Crystal; Method; Remark; Work of interfacial separation [J/m²]
rhombohedral Bi2GeTe4 (0001) covered by rhombohedral Bi2Te3 (0001); ML-r2SCAN+rVV10; this method failed a lab check; 0.30
cubic ZrN (100) covered by monoclinic NbSb2 (20-1); ML-r2SCAN+rVV10; this method failed a lab check; 1.60
I-42d CdSnP2(110) on P63/mmc MoSe2(0001); ML-r2SCAN+rVV10; this method failed a lab check; 0.26
trigonal SrMg2N2 (0001) covered by tetragonal ZrH2 (101); ML-r2SCAN+rVV10; this method failed a lab check; 1.11
orthorhombic BaCu4S3 (011) covered by monoclinic HfO2 (11-1); ML-r2SCAN+rVV10; this method failed a lab check; 0.93
Fdd2 Ag2O3(010) on R-3m SnSb2Te4(0001); ML-r2SCAN+rVV10; this method failed a lab check; 1.83
cubic La2Zr2O7 (110) covered by cubic Na (110); ML-r2SCAN+rVV10; this method failed a lab check; 0.47
Pnnm NiSb2(010) on Pbca PdSe2(001); ML-r2SCAN+rVV10; this method failed a lab check; 0.46
hexagonal WTe2 (0001) covered by cubic NiAl (110), coincidence cell 2; ML-r2SCAN+rVV10; this method failed a lab check; 0.57
Pm-3m Mg3NF3(100) on R-3m B6P(10-11); ML-r2SCAN+rVV10; this method failed a lab check; 1.15
cubic SrF2 (111) covered by cubic Li (100); ML-r2SCAN+rVV10; this method failed a lab check; 0.42
rhombohedral GeSb2Te4 (0001) covered by tetragonal Ga2Te5 (100); ML-r2SCAN+rVV10; this method failed a lab check; 0.24
hexagonal BN (0001) covered by cubic ZrW2 (110); ML-r2SCAN+rVV10; this method failed a lab check; 0.77
cubic ZrO2 (110) covered by orthorhombic In4Te3 (010); ML-r2SCAN+rVV10; this method failed a lab check; 0.55
P-3m1 Co2AlSi2(0001) on P6/mmm LaCu2(0001); ML-r2SCAN+rVV10; this method failed a lab check; 3.03
hexagonal WC (10-10) covered by cubic LiI (100), coincidence cell 3; ML-r2SCAN+rVV10; this method failed a lab check; 0.49
monoclinic ZrS3 (001) covered by hexagonal Nb5N6 (10-10); ML-r2SCAN+rVV10; this method failed a lab check; 2.20
Pm-3m RbHgF3(110) on F-43m BP(110); ML-r2SCAN+rVV10; this method failed a lab check; 2.04
HfO2 (210) [Pca21] covered by cubic ScPtSb (110); ML-r2SCAN+rVV10; this method failed a lab check; 1.51
cubic BaTe (100) covered by cubic SrS (100); ML-r2SCAN+rVV10; this method failed a lab check; 0.53
cubic Gd2O3 (110) covered by cubic PbS (111); ML-r2SCAN+rVV10; this method failed a lab check; 0.83
trigonal TiS2 (0001) covered by monoclinic As2S3 (010); ML-r2SCAN+rVV10; this method failed a lab check; 0.25
cubic Gd2Ti2O7 (110) covered by orthorhombic Hf3AlN (021); ML-r2SCAN+rVV10; this method failed a lab check; 1.86
Fm-3m NaCl(100) on C2/m Lu2Si2O7(110), fit 2; ML-r2SCAN+rVV10; this method failed a lab check; 0.54